Surrogate-model predictions

ML-HSE06 predicts that Te occupying one O site immediately neighbouring B on the Ga sublattice in β-Ga2O3 has a pair binding energy for a Fermi level at the host's own trapped hole's level of 1.49 eV.
estimated HSE06 gives a Cl_O substitution paired with interstitial Cr in α-Al2O3 a binding energy (attraction positive) for Cl_O(+1) + Cr_i(-1) → Cl_O–Cr_i(0) of 1.12 eV.
ML-predicted r2SCAN gives Pd(i) [0] in Sc2O3 (bixbyite) a migration energy of 0.73 eV.
estimated HSE06 predicts that sodium on the gallium site paired with tungsten substituting for gallium in crystalline InGaZnO4, with Ga and Zn ordered in rows has a binding energy (positive if they attract) (Fermi level at the valence band's top) of 0.58 eV.
ML-HSE06 gives an interstitial Ni atom and Cd on the Ga sublattice side by side in wurtzite GaN [P63mc] (remark: shallow levels aren't counted) a (+1/0) level measured from the valence band maximum of 1.36 eV.
ML-estimated r2SCAN gives In(i) with charge +1 in zircon, ZrSiO4 an energy barrier for diffusion (excluding formation) of 0.16 eV.
surrogate HSE06 gives the Na_Si–V_Si complex, q = +1 in SiC (3C) a migration energy of 5.27 eV.
ML-predicted HSE06 predicts that a Sc atom occupying a Si site beside substitutional C on the Si sublattice in β-Si3N4 [P63/m] (remark: shallow levels aren't counted) has a -1/-2 level, VBM-referenced of 4.54 eV.
ML-predicted HSE06 gives N substituting for C next to a Li_i interstitial in C [Fd-3m] a Fermi-level-dependent binding energy at the valence band's top of -0.99 eV.
estimated HSE06 gives the W_La-Y_La complex in rhombohedral perovskite LaAlO3 a binding energy (positive if they attract) (between neutral defects) of 0.06 eV.
ML-HSE06 gives Be on the Hf sublattice and an extra Fe atom between lattice sites on neighbouring sites in monoclinic HfO2 a binding energy (positive if they attract) (Fermi level at mid-gap) of 2.2 eV.
ML-HSE06 gives Sn substituting for La paired with interstitial O in hexagonal La2O3 [P-3m1] (remark: shallow levels aren't counted) a depth of the +3/+1 level below the CBM of 4.53 eV.
surrogate HSE06 gives a complex of an In_Al substitution and the aluminum vacancy in wurtzite AlN (remark: shallow levels aren't counted) a distance of the 0/-1 level below the conduction band of 3.67 eV.
estimated HSE06 predicts that the H_i-Li_i pair in α-CaF2 has a neutral binding energy of 4.42 eV.
estimated HSE06 gives the nearest-neighbour configuration of Sn at a site normally held by Y and W substituting for Y in cubic Y2O3 (remark: shallow levels aren't counted) a -2/-3 ionization level above the VBM of 5.44 eV.
ML-estimated r2SCAN predicts that the -2 state of the As_Zn–V_Zn complex in zinc-blende ZnSe has a long-range migration barrier of 1.75 eV.